Surrogate-model predictions

ML-estimated HSE06 predicts that a single C interstitial and Nb substituting for Y on neighbouring sites in bixbyite Y2O3 (remark: shallow levels aren't counted) has a 0/-1 level relative to the VBM of 4.16 eV.

ML-estimated HSE06 gives an extra, interstitial O atom beside Be at an In site in cubic In2O3 (remark: shallow levels aren't counted) a E(0/-1) − E_VBM of 1.77 eV.

surrogate HSE06 gives a Na interstitial beside S substituting for C in C (Fd-3m) (remark: shallow levels aren't counted) a position of the +2/+1 level above the VBM of 2.12 eV.

ML-HSE06 predicts that the first-neighbour pair formed by substitutional Sc on the Ce site and the N interstitial in ceria (CeO2) (Fm-3m) (remark: shallow levels aren't counted) has a transition level for -1/-2 relative to the VBM of 2.47 eV.

ML-estimated HSE06 predicts that a complex of boron substituting for silicon and interstitial cobalt in 4H-SiC (remark: shallow levels aren't counted) has a transition level above valence band (0/-1) of 3.05 eV.

surrogate HSE06 predicts that the nearest-neighbour pair of Re substituting for Mo and an interstitial N atom in 2H-MoS2 (P63/mmc) (remark: shallow levels aren't counted) has a ε(+1/0) referenced to the valence band edge of 0.33 eV.

ML-estimated HSE06 gives the Be_Si substitutional defect directly beside Pt substituting for Si in silicon (remark: shallow levels aren't counted) a -1/-2 ionization level above the VBM of 1.06 eV.

ML-HSE06 predicts that a single Na atom replacing Ti and substitutional Ca on the Ti site on neighbouring sites in rutile TiO2 (remark: shallow levels aren't counted) has a thermodynamic charge transition level (-1/-3) from the valence band of 0.75 eV.

estimated HSE06 predicts that Sc at a site normally held by Si paired with P substituting for Si at nearest-neighbour distance in β-Si3N4 (remark: shallow levels aren't counted) has a ε(-2/-4) referenced to the valence band edge of 5.47 eV.

surrogate HSE06 gives substitutional P on the B site with substitutional W on the B site as its nearest neighbour in BN (F-43m) (remark: shallow levels aren't counted) a ε(+1/0) − E_V of 4.51 eV.

ML-HSE06 predicts that Li on Hf's site next to Mg on Hf's site in monoclinic HfO2 (remark: shallow levels aren't counted) has a ε(-3/-5) − E_V of 2.49 eV.

ML-HSE06 gives the V_As-Mn_i pair in zinc-blende GaAs (F-43m) (remark: shallow levels aren't counted) a (0/-1) level measured from the valence band maximum of 1.16 eV.